Machine-learning estimates, not calculations

Crystal; Functional; Remark; Result
cubic Rb₂S (110)/cubic Li₂S (110) stack; ML-predicted r²SCAN+rVV10; -; interface separation energy 0.5 J/m²
orthorhombic ZrPtGe (101)/cubic ZrIr₃ (100) stack; ML-predicted r²SCAN+rVV10; -; interface separation energy 4.9 J/m²
Ba(110) on BaF2(110) (fluorite structure); ML-predicted r²SCAN+rVV10; this method failed a lab check: a work of adhesion's change between two substrates; work of interfacial separation per unit area 0.5 J/m²
Im-3m Fe(100) on P42/mnm MgTa2O6(100); ML-predicted r²SCAN+rVV10; this method failed a lab check: work of separation; interface separation energy 1.3 J/m²
rock-salt NdTe (100)/CsCl-type PrHg (111) stack; ML-predicted r²SCAN+rVV10; -; interface separation energy 1.3 J/m²
In(101) on TaN(10−11) (ε-TaN structure); ML-predicted r²SCAN+rVV10; this method has passed no lab check, and failed one on pairs that react; work of interfacial separation per unit area 1.7 J/m²
bcc K (110)/anti-ThCr2Si2-type Gd₂BiO₂ (101) stack; ML-predicted r²SCAN+rVV10; -; interface separation energy 0.9 J/m²
K (110) in contact with MoN (0001); ML-predicted r²SCAN+rVV10; this method has passed no lab check, and failed one on pairs that react; work of interfacial separation per unit area 1.6 J/m²
P6422 TaSi2(0001) on I222 Ag2BaSnS4(010); ML-predicted r²SCAN+rVV10; this method failed a lab check: work of separation; interface separation energy 1.4 J/m²
orthorhombic Cu₃Ge (100)/layered LiNbO₂ (0001) stack; ML-predicted r²SCAN+rVV10; this method failed a lab check: work of separation; interface separation energy 1 J/m²
orthorhombic Ag₃Sn (001)/rhombohedral LiTaO₃ (11-20) stack; ML-predicted r²SCAN+rVV10; this method failed a lab check: work of separation; interface separation energy 0.6 J/m²
I4/mcm Ir3Si(101) on P4/nmm Bi2OS2(001); ML-predicted r²SCAN+rVV10; this method failed a lab check: work of separation; interface separation energy 1.6 J/m²